# Properties predicted by machine learning

[ML-HSE06] Na2Se3Ti (C2/m, monoclinic): predicted VBM–CBM gap = 1.5 eV
[ML-r²SCAN] Ga9Ti2Zr (P4/mmm, tetragonal): ωp = 5.6 eV
[ML-r2SCAN+D3] amorphous As59Te41 (remark: a learned potential made the glass): energy of formation per atom = 0.1 eV per atom
[ML-r²SCAN] CaGaZn2 (P4/mmm, tetragonal): elastic shear modulus = 31 GPa
[ML-r²SCAN] Co4AlSi3 (R3), (2-1-13) surface: E_ads(H) from r2SCAN = -0.5 eV
[ML-HSE06] Nb3O10RbSr2 (P4/mmm, tetragonal), substitutional Rh impurity at the Nb site (remark: further charges may be stable): E(+/0) - E_VBM = 0.5 eV
[ML-r2SCAN+rVV10] NaSe2Sm (R-3m, rhombohedral) (remark: 4f levels left out): predicted VBM–CBM gap = 2.1 eV
[ML-r2SCAN+rVV10] monolayer PtTe2 contacted by Ti2CCl2: Wad (unrelaxed) = 0.2 J/m^2